# A fitted model's guesses for materials that may not exist (not calculations)

Within ML-r²SCAN+rVV10, amorphous 37.1Al2O3–50.3HfO2–9.8SiO2–2.8La2O3 (mol%) (remark: a learned potential made the glass) is found to have a density of 5.91 g/cm³.